BaZn2Sn2 (P4/nmm), neutral Sn vacancy, Sn-rich by ML-r²SCAN -> formation energy E<sub>f</sub> 0.94 eV
In<sub>4</sub>W<sub>2</sub>TeO<sub>15</sub> (C2/c), neutral V<sub>O</sub> center, O-rich conditions by ML-r²SCANh -> formation energy E<sub>f</sub> 2.11 eV
Ba<sub>2</sub>MnGaO<sub>5</sub> (Ima2), neutral V<sub>O</sub> center, O-rich conditions by ML-r²SCAN+U -> formation energy E<sub>f</sub> 3.35 eV
NiC<sub>3</sub>Ru<sub>4</sub>(BO<sub>3</sub>)<sub>8</sub> (P321), neutral V<sub>O</sub> center, O-rich conditions by ML-r²SCAN -> formation energy E<sub>f</sub> 4.75 eV
Cu<sub>2</sub>TiGa (Fm-3m), neutral V<sub>Cu</sub> center, Cu-rich conditions by ML-r²SCAN -> formation energy E<sub>f</sub> 0.33 eV
B<sub>2</sub>O<sub>3</sub> (boron trioxide) (P6<sub>3</sub>/m), neutral V<sub>B</sub> center, B-rich conditions by ML-r²SCAN -> formation energy E<sub>f</sub> 10.20 eV
Ir4Pt3Cu (R-3m), neutral Ir vacancy, Ir-rich by ML-r²SCAN -> formation energy E<sub>f</sub> 0.80 eV
CaGe(PO4)2 (C2/m), neutral O vacancy, O-rich by ML-r²SCAN -> formation energy E<sub>f</sub> 4.23 eV
AgAlTeS (I212121), neutral S vacancy, S-rich by ML-r²SCAN+rVV10 -> formation energy E<sub>f</sub> 2.91 eV
SrMn2O(PO4)2 (C2), neutral O vacancy, O-rich by ML-r²SCAN+U -> formation energy E<sub>f</sub> 1.71 eV
Co<sub>2</sub>GaGe (Fm-3m), neutral V<sub>Ga</sub> center, Ga-rich conditions by ML-r²SCAN -> formation energy E<sub>f</sub> 0.08 eV
Rb<sub>4</sub>KNp<sub>3</sub>O<sub>12</sub> (Im-3m), neutral V<sub>O</sub> center, O-rich conditions by ML-r²SCAN+rVV10 -> formation energy E<sub>f</sub> 2.86 eV
TiNbN<sub>2</sub> (R-3m), neutral V<sub>N</sub> center, N-rich conditions by ML-GGA-PBEsol -> formation energy E<sub>f</sub> 2.19 eV
Ir2FeGa (Fm-3m), neutral Ir vacancy, Ir-rich by ML-r²SCAN -> formation energy E<sub>f</sub> 0.24 eV
Hf<sub>2</sub>Co (P4<sub>2</sub>/mnm), neutral V<sub>Co</sub> center, Co-rich conditions by ML-r²SCAN -> formation energy E<sub>f</sub> 1.73 eV
Zn<sub>2</sub>CoO<sub>3</sub> (Imm2), neutral V<sub>O</sub> center, O-rich conditions by ML-r²SCAN -> formation energy E<sub>f</sub> 4.05 eV